At the ML-r2SCAN meta-GGA level, strontium thorium hafnium oxide (Sr2ThHfO6) (space group P21/c) (remark: without LO-TO splitting) shows a highest zone-center phonon frequency of 735 cm⁻¹.
At the ML-r2SCAN+U level, FeCuPb2Ba2O6 (space group Pnc2) (remark: without LO-TO splitting) shows a highest zone-center phonon frequency of 671 cm⁻¹.
At the ML-r2SCAN+rVV10 level, barium aluminum arsenide (Ba3Al2As4) (space group C2/c) (remark: without LO-TO splitting) shows a highest zone-center phonon frequency of 345 cm⁻¹.
According to ML-r2SCAN meta-GGA, vanadium nickel germanide (V6Ni16Ge7) (space group Fm-3m) (remark: without LO-TO splitting) has a highest zone-center phonon frequency of 343 cm⁻¹.